Estimates for ideal, clean interfaces

WO3(001) deposited on Ba3GeO(010) | surrogate r²SCAN+rVV10 | work of separation per unit area 1.74 J m⁻²
PtTe(0001) deposited on InN(0001)B | surrogate r²SCAN+rVV10 (remark: this method failed a lab check: work of separation) | work of separation per unit area 0.94 J m⁻²
AlB2(0001) deposited on Cs2ZrCl6(110) | surrogate r²SCAN+rVV10 (remark: this method failed a lab check: work of separation) | work of separation per unit area 0.21 J m⁻²
Ti5Te4(100) deposited on WSe2(0001) | surrogate r²SCAN+rVV10 (remark: this method failed a lab check: work of separation) | work of separation per unit area 0.18 J m⁻²
BaAg2(011) deposited on TiSi2(001) (Fddd) | surrogate r²SCAN+rVV10 | work of separation per unit area 1.42 J m⁻²
P42/mnm CrO2(110) on P-3m1 Li2CeP2(0001) | surrogate r²SCAN+rVV10 (remark: this method failed a lab check: work of separation) | work of separation per unit area 1.28 J m⁻²
Fe4N(100) deposited on Cu(111) | surrogate r²SCAN+rVV10 | work of separation per unit area 3.65 J m⁻²
Pt(110) deposited on TlInTe2(110) | surrogate r²SCAN+rVV10 (remark: this method failed a lab check: work of separation) | work of separation per unit area 2.49 J m⁻²
Mo(110) in contact with baddeleyite-structured ZrO2(001) | surrogate r²SCAN+rVV10 (remark: this method failed a lab check: a work of adhesion's change between two substrates) | interface separation energy 2.23 J m⁻²
Zr3O(0001) deposited on V(100) | surrogate r²SCAN+rVV10 | work of separation per unit area 4 J m⁻²
ZrGe(001) deposited on YB4(100) | surrogate r²SCAN+rVV10 | work of separation per unit area 2.88 J m⁻²
In(101) deposited on CuGaSe2(101) | surrogate r²SCAN+rVV10 (remark: this method failed a lab check: work of separation) | work of separation per unit area 0.73 J m⁻²